Approximate values from a learned model for known or invented materials (not simulated directly)

ML-r2SCAN gives the (1 0 0) facet of orthorhombic BaSr2O3 (Immm) a surface energy of 0.52 J/m2.
ML-r2SCAN predicts that non-crystalline Ta0.69Ti0.16Si0.15O2.34 (remark: a learned potential made the glass) has a static dielectric constant of 16.3.
ML-r2SCAN+rVV10 predicts that the (01-18) facet of rhombohedral Zn3Bi2Se6 (R-3m) (from the bulk band edges) has an ionization energy of 5.06 eV.
ML-r2SCAN+rVV10 predicts that the (101) surface of BeSiP2 (I-42d) has a surface energy of 1.51 J/m2.
ML-HSE06 + SOC predicts that Hg0.3125Mg0.6875Se/In0.5625Ga0.4375As0.125P0.25Sb0.625 grown on GaAs(001) (remark: this method failed a lab check) has a hole barrier from the first layer into the second of -1.72 eV.
ML-r2SCAN predicts that Au at infinite dilution in fcc indium has a heat of solution from its element of 0.00 eV.
ML-r2SCAN gives monoclinic LaCuZn11 (C2/m) an energy of formation of -0.21 eV/atom.
ML-r2SCAN predicts that Ti2Ag (I4/mmm) (remark: without LO-TO splitting) has a top optical phonon of 290 cm-1.